Values estimated by a neural network for materials that may not exist (not calculations).

ML-r2SCAN with HSE06 band edges run on MgBe4Se5 (space group P3m1), Al on Be's site (remark: further charges may be stable) finished: (+1/0) charge transition level above the VBM = 2.94 eV
ML-r2SCAN+rVV10 with HSE06 band edges run on C10H16N6S (space group P-1), Si substitutional on N (remark: further charges may be stable) finished: (+1/0) charge transition level above the VBM = 1.21 eV